Approximate values from a learned model (not first-principles results).

formula; space group; case; method; remark; result
AuAgI₄ homobilayer; -; -; ML-r²SCAN+rVV10; this method failed a lab check; work of separation 0.26 J/m²
cubic MnCr₂O₄ (manganese chromite); Fd3̄m; -; ML-r²SCAN+U and HSE06; -; static dielectric constant 10
amorphous Ge25Sb22Se53; -; -; an ML model of a learned potential; -; density 4.9 g/cm³
Cr2Mg2O8(OH)2·H2O; P-1; (001) surface; ML-r²SCAN+U+rVV10; -; ionization potential 7.6 eV
orthorhombic SrCa₂Ta₅Zn₅Ru₆; Immm; -; ML-r2SCAN; -; estimated band gap 0.0 eV
InGaAs (In fraction 0.0625)/In₀.₄₃₇₅Al₀.₂₅Ga₀.₃₁₂₅P interface, coherently strained to (001)-oriented AlAs; -; -; ML-HSE06+SOC; this method failed a lab check; electron barrier from the first layer into the second 0.4 eV
tetragonal Na₇Pr₂Al₇O₁₇; I4̄2d; -; ML-HSE06; 4f levels left out; estimated band gap 5.1 eV
tetragonal SnGa₄; I4/mmm; -; ML-r2SCAN; -; estimated band gap 0.0 eV
cubic CdTe(111)B/rhombohedral Ca₂Pt₃O₈(0001) interface; -; -; ML-r²SCAN+rVV10 with HSE06 band edges; -; valence offset (film less substrate) 0.8 eV
Sr5Pd2Ag2; Cmce; -; ML-r2SCAN; -; shear modulus 13 GPa
crystalline Hf3ZrN4 on amorphous ZrO2; -; -; ML-r2SCAN; a learned potential made the glass; unrelaxed work of separation 2.9 J/m²
orthorhombic Pd₂Cu₅Zn; Pbam; -; ML-r2SCAN; -; estimated band gap 0.0 eV